Machine-learning estimates, not calculations

When the S_Si-K_i complex in silicon is calculated with surrogate HSE06, the binding energy (attraction positive) for S_Si(0) + K_i(+1) → S_Si–K_i(+1) is 0.72 eV.
We ran ML-estimated HSE06 on a complex of I substituting for O and Sn in place of one Hf atom in monoclinic HfO2 and found that its complex binding energy for total charge +5 is 0.42 eV.